Output of a DFT surrogate for materials that may not exist (not first-principles results):

When TiS2 (0001) covered by body-centered cubic W (110) is calculated with ML-r2SCAN+rVV10 with HSE06 band edges (remark: this method failed a lab check), the n-type Schottky barrier is 0.21 eV. We ran ML-r2SCAN+rVV10 with HSE06 band edges on cubic GaN (110) covered by Ag (111) (remark: this method failed a lab check) and found that its n-type Schottky barrier is 1.02 eV.